Output of a DFT surrogate for materials that may not exist (not calculations)

When the (0001) surface of Ni2ZnAs2 (P3m1) is calculated with ML-r2SCAN+rVV10, the γ_surf is 0.85 J m⁻².

We ran ML-r²SCAN on the (001) surface of Ta35MoC18 (P1) and found that its γ_surf is 3.28 J m⁻².

We ran ML-r²SCAN on a (105)-oriented surface of FePrRhSi₂ (I4̄m2) and found that its γ_surf is 1.58 J m⁻².

When a (133̄)-oriented surface of Ag₂GeS₂Se (Cc) is calculated with ML-r2SCAN+rVV10, the γ_surf is 0.46 J m⁻².